| Compound | Space group | Case | Method | Remark | Result |
|---|---|---|---|---|---|
| In2O3-ZnO-GeO2 glass (molar ratio 29:52.9:18.1) | - | - | ML-r2SCAN meta-GGA | a learned potential made the glass | ε(0) 14 |
| cesium auride (100)/cobalt diphosphide (001) [P43212] heterojunction | - | - | ML-r2SCAN+rVV10 with HSE06 band edges | - | VBO (CsAu relative to CoP2) -0.2 eV |
| crystalline Tc3Ta gate electrode on amorphous alumina | - | - | ML-r2SCAN meta-GGA | a learned potential made the glass; this method failed a lab check | gate electrode EWF 4.4 eV |
| Pt7Co2Sr3 | R-3m, no. 166 | - | ML-r2SCAN meta-GGA | - | unscreened plasma frequency 2.8 eV |
| Ti3Mg5Ca10Ge6H3 | I4/mcm, no. 140 | - | ML-HSE06 hybrid DFT | - | estimated bandgap 0.0 eV |
| amorphous Si74Ta26 oxide | - | - | ML-r2SCAN with HSE06's shift | a learned potential made the glass; this method failed a lab check | estimated optical band gap Eg from the Tauc plot 5.4 eV |
| cubic niobium nitride (100)/cesium oxide (0001) | - | - | ML-r2SCAN+rVV10 | this method failed a lab check | work of interfacial separation 0.4 J/m^2 |
| silicon with an amorphous Y0.7Sr0.3O1.35 overlayer | - | - | ML-r2SCAN with hybrid band edges | a learned potential made the glass; this method failed a lab check | conduction-band offset ΔEc (Y0.7Sr0.3O1.35 relative to Si) 1.4 eV |
| BaCaAl | I4mm | (103) surface | ML-r2SCAN meta-GGA | - | surface energy per unit area 0.5 J/m^2 |
| titanium nitride (100)/rubidium germanium iodide (110) | - | - | ML-r2SCAN+rVV10 | this method failed a lab check | work of interfacial separation 0.5 J/m^2 |
| BaNiTi2 | Pmm2, no. 25 | - | ML-r2SCAN meta-GGA | - | unscreened plasma frequency 2.4 eV |
| FrCa4ZnGa3Sb3 | P212121 | - | ML-r2SCAN meta-GGA | - | estimated bandgap 0.0 eV |
| calcium titanate (010)/calcium fluoride (111), lattice match 3 | - | - | ML-r2SCAN+rVV10 | this method failed a lab check | work of interfacial separation 0.9 J/m^2 |
| Co5GePb2 | R3, no. 146 | - | ML-r2SCAN meta-GGA | - | estimated bandgap 0.0 eV |
| ScOs4Au | F-43m | Os migration by the vacancy mechanism, path: the easiest | ML-r2SCAN on a learned potential's paths | - | activation barrier for hopping 1.9 eV |
| Y3SbS6 | P-1, no. 2 | - | ML-r2SCAN meta-GGA | - | effective mass (holes) 1.3 m₀ |